Machine-learning estimates, not calculations

| compound | space group | case | functional | result |
|---|---|---|---|---|
| monoclinic hafnium(IV) oxide | - | pair made of a Ba dopant on a Hf site and an Ag dopant on a Hf site | ML-predicted DFT-HSE06 | binding energy (neutral defects, positive = bound) 1.52 eV |
| diamond cubic elemental silicon | - | pair made of an interstitial Cr atom and an interstitial Cl atom | ML-estimated DFT-HSE06 | binding energy (Fermi level in the middle of the gap, positive = bound) 0.43 eV |
| 4H-carborundum | P6$_{3}$mc | pair made of an As dopant on a C site and an Al dopant on a C site | estimated DFT-HSE06 | binding energy (Al$_\text{C}$ (q = 0) + As$_\text{C}$ (q = +1) ⇌ (Al$_\text{C}$–As$_\text{C}$) (q = +1), positive = bound) 0.17 eV |
| θ-aluminum(III) oxide | C2/m | pair made of an interstitial H atom and a Sn dopant on an Al site | ML-predicted DFT-HSE06 | binding energy (Sn$_\text{Al}$ (q = -1) + H$_\text{i}$ (q = -1) ⇌ (Sn$_\text{Al}$–H$_\text{i}$) (q = -2), positive = bound) -0.05 eV |